Machine-learning estimates, not calculations

Calculations on YGe3(010) [Cmcm]/LaSn3(110) [Pm-3m] with ML-r²SCAN+rVV10 yield a work of separation of 1.7 J/m².
Calculations on Zn(10-10) [P6_3/mmc]/SrN6(011) [Fddd] with ML-r²SCAN+rVV10 (remark: this method failed a lab check: work of separation) yield a work of separation of 0.4 J/m².
Calculations on the RuAl(110)/WO3(−101) (monoclinic tungsten trioxide structure) interface with ML-r²SCAN+rVV10 (remark: this method failed a lab check: a work of adhesion's change between two substrates) yield a work of separation of 1.1 J/m².
With ML-r²SCAN+rVV10, we obtain for Sn(100) on TiSi2(111) (C54 structure) (remark: this method has passed no lab check, and failed one on pairs that react) a work of separation of 1.1 J/m².
With ML-r²SCAN+rVV10, we obtain for Ni3P(110) [I-4]/Ag2BaS2(10-11) [P-3m1] (remark: this method failed a lab check: work of separation) a work of separation of 1 J/m².
With ML-r²SCAN+rVV10, we obtain for Fm-3m Li2Se(110) on Pm-3m BaSnO3(110) a work of separation of 1.4 J/m².
Calculations on the Li(110)/WSi-terminated W5Si3(110) (W5Si3 structure) interface with ML-r²SCAN+rVV10 (remark: this method has passed no lab check, and failed one on pairs that react) yield a work of separation of 2.4 J/m².
Calculations on the Hf(0001)/Li2CO3(001) (zabuyelite structure) interface with ML-r²SCAN+rVV10 (remark: this method failed a lab check: a work of adhesion's change between two substrates) yield a work of separation of 0.5 J/m².
With ML-r²SCAN+rVV10, we obtain for CaSO4(010) [Cmcm]/SiC(100) [F-43m] a work of separation of 0.8 J/m².
Calculations on Fm-3m Au(111) on P63/mmc BaAgSb(10-10) with ML-r²SCAN+rVV10 (remark: this method failed a lab check: work of separation) yield a work of separation of 1.3 J/m².
With ML-r²SCAN+rVV10, we obtain for Rh(111) [Fm-3m]/Nb5Te4(110) [I4/m] a work of separation of 2.5 J/m².
Calculations on CaH2(011) [Pnma]/Li2PdO2(001) [Immm] with ML-r²SCAN+rVV10 yield a work of separation of 1 J/m².
Calculations on ThTe(110) [Pm-3m]/NaF(100) [Fm-3m] with ML-r²SCAN+rVV10 (remark: this method failed a lab check: work of separation) yield a work of separation of 0.5 J/m².
With ML-r²SCAN+rVV10, we obtain for Hf(10-11) [P6_3/mmc]/CuAl2(211) [I4/mcm] a work of separation of 3.5 J/m².
With ML-r²SCAN+rVV10, we obtain for Pm-3m TiRe(111) on Fm-3m ZrB12(111) a work of separation of 5.6 J/m².
With ML-r²SCAN+rVV10, we obtain for Co(100) [Fm-3m]/LiF(100) [Fm-3m] (remark: this method failed a lab check: work of separation) a work of separation of 0.2 J/m².
Calculations on SrGd2O4(001) [Pnma]/Ag2SiO3(010) [P2_12_12_1] with ML-r²SCAN+rVV10 yield a work of separation of 1.6 J/m².
With ML-r²SCAN+rVV10, we obtain for ZnAl2Te4(100) [I-4]/TiCoSb(110) [F-43m] a work of separation of 1 J/m².
Calculations on TiRe(110) [Pm-3m]/ZrW2(110) [Fd-3m] with ML-r²SCAN+rVV10 yield a work of separation of 5.5 J/m².
Calculations on Sn(100) [I4_1/amd]/YPd3(110) [Pm-3m] with ML-r²SCAN+rVV10 yield a work of separation of 2.8 J/m².
Calculations on Cu(111) [Fm-3m]/Ca2AsI(10-11) [R-3m] with ML-r²SCAN+rVV10 (remark: this method failed a lab check: work of separation) yield a work of separation of 0.8 J/m².
Calculations on IrO2(101) [P4_2/mnm]/RuO2(100) [P4_2/mnm] with ML-r²SCAN+rVV10 yield a work of separation of 3.2 J/m².
Calculations on TaGe2(0001) [P6_222]/Ba4As2O(101) [I4/mmm] with ML-r²SCAN+rVV10 (remark: this method failed a lab check: work of separation) yield a work of separation of 1.2 J/m².
Calculations on CoPt(101) [P4/mmm]/RbLaS2(10-14) [R-3m] with ML-r²SCAN+rVV10 (remark: this method failed a lab check: work of separation) yield a work of separation of 1.1 J/m².